Surrogate-model predictions

{"compound": "diamond (C)", "system": "F_i interstitial beside substitutional Ga on the C sublattice", "method": "ML-predicted HSE06", "neutral binding energy [eV]": 2.63}
{"compound": "α-Al2O3", "system": "O at an interstitial site with B substituting for Al as its nearest neighbour", "method": "ML-HSE06", "binding energy with pair and constituents neutral [eV]": 0.95}